Neural-network predictions for known or invented materials (not first-principles results):

When Na3VO4 (I-42m) is calculated with ML-DFT-r2SCAN, the electron band mass is 3.9 m₀.

We ran ML-r2SCAN+rVV10 on FrLiMnS2 (I-4m2) and found that its electron band mass is 1.50 m₀.

When LaYMoW3N10 (P-1) is calculated with ML-DFT-r2SCAN, the electron band mass is 2.03 m₀.

We ran ML-DFT-r2SCAN on HgAlSiO4(OH) (Pnma) and found that its electron band mass is 0.47 m₀.

We ran ML-r2SCAN+rVV10 on thallium hexachlorostannate (Fm-3m) and found that its electron band mass is 0.49 m₀.

When C11H6ClN4O3Re (P-1) is calculated with ML-r2SCAN+rVV10, the electron band mass is 7.4 m₀.

When C18H20N2S2 (P-1) is calculated with ML-r2SCAN+rVV10, the electron band mass is 3.8 m₀.

We ran ML-r2SCAN+U on Cs2UBr5 (Pnma) and found that its electron band mass is 8.0 m₀.